Machine-learning estimates (not first-principles results)

B16H12AgCl10S2 in P-1 by ML-r²SCAN+rVV10 → average electron effective mass 3.5 m_e
Co2Sn2Ta7Ti in Ccce by ML-DFT (r2SCAN) → predicted energy band gap 0.00 eV